Machine-learning estimates, not calculations

SiC (P63mc), Cu migration by the interstitial mechanism, 4H, charge +2 by surrogate r2SCAN => kinetic barrier to long-range diffusion 1.68 eV
monoclinic HfO2 (P21/c), single Cu atom replacing Hf immediately neighbouring Cu at an interstitial site by estimated HSE06 (remark: shallow levels aren't counted) => depth of the 0/-1 level below the CBM 3.03 eV